These notes report only estimates from a machine-learned model of what the named methods would give, not calculations or measurements. Some random noise has been added.

Method: ML-predicted HSE06; property: neutral complex binding energy; structure: a defect pair in rhombohedral LaAlO3 with the O monovacancy next to Mo at a site normally held by Al; value: about 0.6 eV.
In the case of the nearest-neighbour configuration of a vacancy left by a missing Te atom and an empty Mo lattice site in monolayer MoTe2 (remark: all defects neutral), the defect-defect binding energy from ML-predicted HSE06 is 1.9 eV.
We consider the nearest-neighbour configuration of the N_O substitutional defect and Cl at an interstitial site in rutile TiO2, for which the ML-predicted HSE06 binding energy (drop in energy from two distant neutral defects to one neutral pair) is about 1.89 eV.
As for SiO2 with an interstitial Ag atom sitting right next to interstitial Au, the neutral-state binding energy with ML-predicted HSE06 comes out at 3.16 eV.
System: In occupying one Hf site as a nearest neighbour of one Co atom in place of a host Si atom in HfSiO4 (I41/amd); functional: ML-predicted HSE06; binding energy (cost of moving the two defects far apart, all species neutral): 1.06 eV.
In the ML-predicted HSE06 description of the Br-on-O substitution and the Sb-on-O substitution side by side in bixbyite Sc2O3, the neutral-pair binding energy is 3.3 eV.
For a vacancy on the In sublattice paired with one Sc atom in place of a host In atom at nearest-neighbour distance in bixbyite In2O3, the pair stabilization energy (energy saved by combining two neutral defects into a neutral complex) expected from ML-predicted HSE06 is -0.3 eV.
Question: For the 1NN complex of Ba occupying one Ga site with O on the N sublattice in GaN (P63mc) (remark: all defects neutral), what is the defect-defect binding energy in ML-predicted HSE06? Answer: about 3.48 eV.
The ML-predicted HSE06 result for the binding energy (separated minus paired, all defects neutral) of hexagonal La2O3 containing the F_i defect and substitutional Co on the La site as nearest neighbours is about 0.6 eV.
Modelling Ba at a site normally held by Sn next to a single Bi atom replacing O in litharge-type SnO with ML-predicted HSE06, one finds that the binding energy (cost of moving the two defects far apart, all species neutral) is -0.3 eV.
With exchange and correlation described by ML-predicted HSE06, the pair stabilization energy (energy saved by combining two neutral defects into a neutral complex) for the F_i defect and a single Mo interstitial on neighbouring sites in fluorite CeO2 is 3.0 eV.
Density functional theory with ML-predicted HSE06 puts the association energy (energy released on pairing, with all species neutral) for the 1NN complex of a single Pt interstitial with substitutional F on the O site in α-quartz SiO2 at 1.2 eV.
Turning to F occupying one S site with Ta on the Zn sublattice as its nearest neighbour in ZnS (F-43m), the ML-predicted HSE06 pairing energy (isolated neutral defects minus neutral pair, positive if bound) amounts to 0.24 eV.
